Approximate values: calculated results with some random noise added.

For the vacancy–vacancy complex (V(O)–V(O)) in alpha-quartz SiO2 (remark: v_O–v_O(+4) may not be converged), approximate HSE06 hybrid DFT gives the metastable charge-state transition level (4+/3+) under the CBM as about 4.62 eV.
Method: approximate r2SCAN meta-GGA; property: binding energy E_b for (Al(Si)–N(C))[0] from Al(Si)[−] + N(C)[+] (energy released on pairing); structure: the Al–N complex (Al(Si)–N(C)) in 4H-SiC; value: about 1.2 eV.
For the C–Zn complex (C(N)–Zn(Ga)) in wurtzite GaN, the approximate HSE06 hybrid DFT binding energy E_b for (C(N)–Zn(Ga))[−] from C(N)[0] + Zn(Ga)[−] (energy released on pairing) is 0.2 eV.
For reference, the approximate r2SCAN meta-GGA migration energy in the (0 0 1) plane for F(i) diffusion in wurtzite BeO (P63mc, No. 186, charge state -1) is 0.30 eV.
